Estimated by a model fitted to DFT

[estimated r2SCAN] Ge (space group Fd-3m), Sb_Ge bound to a nearest-neighbour Ge vacancy carrying total charge +1, diamond-cubic: long-range migration barrier = 1 eV
[surrogate HSE06] monoclinic HfO2, vacant Hf site paired with a N interstitial: defect-pair binding energy for v_Hf(-4) + N_i(-3) → v_Hf–N_i(-7) = -1.14 eV
[ML-HSE06] MgO (space group Fm-3m), Hf-on-Mg substitution and the Nb_Mg substitutional defect on neighbouring sites (remark: shallow levels aren't counted): E(+2/+1) − E_VBM = 4.91 eV
[surrogate r2SCAN] WSe2, interstitial Br atom [+1], bulk 2H: long-range migration barrier = 0.98 eV
[surrogate HSE06] zinc-blende GaAs, single F atom replacing As directly beside Be at a site normally held by Ga: binding energy with pair and constituents neutral = 1.45 eV
[surrogate HSE06] tetragonal SrTiO3 (space group I4/mcm), Fe_Sr-Mn_Sr pair (remark: shallow levels aren't counted): transition level above valence band (+1/0) = 1.57 eV
[ML-r2SCAN] θ-Al2O3, interstitial Lu atom [+1]: migration energy = 1.64 eV
[ML-predicted HSE06] 4H-SiC, complex of a single F atom replacing C and substitutional W on the C site at nearest-neighbour separation: reaction energy gain for F_C(+3) + W_C(+2) → F_C–W_C(+5) = -1.75 eV
[estimated HSE06] GeO2 (space group P42/mnm), Cr atom at an interstitial site carrying total charge +2, rutile: energy barrier for diffusion (excluding formation) = 1.03 eV
[ML-estimated HSE06] wurtzite GaN, complex of substitutional C on the Ga sublattice and F substituting for N (remark: shallow levels aren't counted): transition level above valence band (+1/0) = 3.17 eV
[ML-predicted HSE06] monoclinic ZrO2, Be on Zr's site next to Si on Zr's site: complex binding energy for total charge +1 = 1.14 eV
[ML-estimated HSE06] tungstenite (WS2) (space group P63/mmc), single Ni atom replacing W next to C on the W sublattice: charge-neutral pair binding energy = 0.41 eV
[ML-estimated HSE06] wurtzite AlN (space group P63mc), Zr-on-Al substitution adjacent to one Mn atom in place of a host Al atom: energy lowering upon pairing, Mn_Al(-1) + Zr_Al(+1) → Mn_Al–Zr_Al(0) = 0.76 eV
[ML-predicted HSE06] zinc-blende GaP (space group F-43m), Fe on the Ga sublattice as a nearest neighbour of a single Mg atom replacing Ga: energy released by the reaction Fe_Ga(-1) + Mg_Ga(-1) → Fe_Ga–Mg_Ga(-2) = -0.32 eV
[ML-estimated HSE06] 2H-MoS2 (space group P63/mmc), C on Mo's site next to N on S's site: binding energy of the complex formed via C_Mo(0) + N_S(0) → C_Mo–N_S(0) = 0.31 eV
[ML-HSE06] hafnon, HfSiO4, complex of Mg in place of one Si atom and a V_Si vacancy (remark: shallow levels aren't counted): transition level below conduction band (-3/-6) = 3.54 eV
[ML-HSE06] HfZrO4 (space group Pc), Ta in place of one Hf atom beside Sb in place of one Zr atom, an ordered alloy: binding energy (positive if they attract) (Fermi level at the conduction band's bottom) = -0.43 eV
[ML-predicted r2SCAN] SnO2, diffusing Y interstitials with charge +3, rutile: long-range migration barrier = 0.67 eV
[ML-estimated HSE06] bixbyite Y2O3, complex of nitrogen at an oxygen site and a cobalt interstitial (remark: shallow levels aren't counted): -1/-2 ionization level above the VBM = 5.44 eV
[ML-estimated HSE06] wurtzite ZnO (space group P63mc), H_i-Na_i pair (remark: shallow levels aren't counted): transition level for +2/0 relative to the VBM = 2.52 eV
[surrogate r2SCAN] CdTe (space group F-43m), Mn atom at an interstitial site [+1], zinc-blende: migration enthalpy = 0.49 eV
[ML-HSE06] zinc-blende ZnTe, nearest-neighbour pair of Ga occupying one Zn site and Ga substituting for Zn: complex binding energy with E_F at mid-gap = -0.16 eV
[ML-estimated r2SCAN] Sc2O3 (space group Ia-3), Re on interstitial sites in charge state +3, bixbyite: activation energy for migration = 2.3 eV
[ML-estimated HSE06] BN (space group F-43m), Ta substituting for B beside Ba at a B site: binding energy (positive if they attract) (Ba_B(+1) + Ta_B(+2) → Ba_B–Ta_B(+3)) = -0.09 eV
[estimated HSE06] cuprite (Cu2O), complex of the Ag_Cu substitutional defect and the La-on-Cu substitution at nearest-neighbour separation: charge-conserving binding energy for Ag_Cu(0) + La_Cu(0) → Ag_Cu–La_Cu(0) = 0.21 eV
[ML-estimated HSE06] β-Ga2O3, In_Ga-Zn_Ga complex: binding energy (positive if they attract) (Fermi level at the host's own trapped hole's level) = 0.01 eV
[ML-HSE06] diamond, Cd_C-O_C pair: binding energy (positive if they attract) (Cd_C(-2) + O_C(0) → Cd_C–O_C(-2)) = 4.49 eV
[ML-estimated HSE06] CuAu-type InGaAs2, Mn_Ga-Sb_In pair, an ordered alloy: binding energy (positive if they attract) (Mn_Ga(-1) + Sb_In(+2) → Mn_Ga–Sb_In(+1)) = 0.53 eV
[estimated HSE06] diamond cubic Si (space group Fd-3m), interstitial Li atom and P at a site normally held by Si side by side: binding energy evaluated at the valence band's top = -0.55 eV
[ML-estimated HSE06] wurtzite BeO (space group P63mc), C substituting for O immediately neighbouring a single Co interstitial (remark: shallow levels aren't counted): position of the -1/-3 level above the VBM = 8.91 eV
[estimated r2SCAN] In2O3 (space group Ia-3), Ge on interstitial sites, q = +2, bixbyite: kinetic barrier to long-range diffusion = 1.34 eV
[ML-predicted HSE06] β-Si3N4, complex of substitutional zinc on the silicon sublattice and zirconium substituting for silicon: charge-neutral pair binding energy = 0.41 eV